# Predictions of a model fitted to DFT for possibly hypothetical materials (not calculations)

ML-r2SCAN+rVV10 predicts that a GaBi15Br48(010) slab (Cm) has a γ_surf of 0.21 J/m^2.

ML-r2SCAN meta-GGA gives HfCa deposited on a-SiO2 (remark: a learned potential made the glass; this method failed a lab check) a metal gate effective work function of 2.98 eV.

ML-r2SCAN meta-GGA gives a single Al ↔ Fe site swap in Fe20Al3B6 (Fm-3m) (charge: 0) a formation energy of a close antisite pair of -0.01 eV.

ML-r2SCAN+rVV10 gives CaAsTe3 (2L) (remark: this method failed a lab check) a work of separation W_sep of 0.301 J/m^2.

ML-r2SCAN+rVV10 predicts that La2Ta2W3Re2 (I4/mmm) has a K_0 of 132 GPa.

ML-r2SCAN+D3 gives a-Ga0.17Ge0.33S0.5 (remark: a learned potential made the glass) a form. energy of -0.32 eV per atom.

ML-r2SCAN meta-GGA gives W3CoOs (P2_1/m) an estimated band gap of 0.00 eV.

ML-r2SCAN+rVV10 predicts that amorphous calcium silicon oxynitride (Si/(Ca+Si) = 0.45, N/(N+O) = 0.55) (remark: a learned potential made the glass) has a mass per unit volume of 2.95 g/cm³.

ML-r2SCAN meta-GGA gives a neutral vacant germanium site (Va_{Ge}) in Ge13Te3 (Fd-3m) (Ge-rich) an energy of formation of 1.26 eV.

an ML model of a learned potential predicts that a-Al0.16Ge0.2Se0.33S0.31 has a density (d) of 3.40 g/cm³.

ML-HSE06 + spin-orbit coupling gives ZnSeTe (81.25% Te)/Hg0.5Cd0.5Se0.625Te0.375, (001) orientation, at the in-plane lattice constant of CdS0.4375Te0.5625 (remark: this method failed a lab check) a hole barrier from ZnSe0.1875Te0.8125 into Hg0.5Cd0.5Se0.625Te0.375 of 0.08 eV.

ML-DFT (PBEsol) predicts that a CsKPdH2(110) slab (I4mm) has a γ_surf of 0.20 J/m^2.